# Properties predicted by machine learning for materials that may not exist (not calculations)

* Zr3PdPt2Zn2In (Amm2): ML-DFT (r2SCAN) rigidity modulus 53 GPa
* tetragonal zirconium copper molybdenum oxide ZrCu₂Mo₃O₁₄ (#98): ML-r²SCAN+rVV10 rigidity modulus 34 GPa
* orthorhombic Be₃B₈O₆N₆ (#25): ML-DFT (r2SCAN) rigidity modulus 104 GPa
* Ca4Nd9Th8Pt9 (P63mc): ML-DFT (r2SCAN) rigidity modulus 21 GPa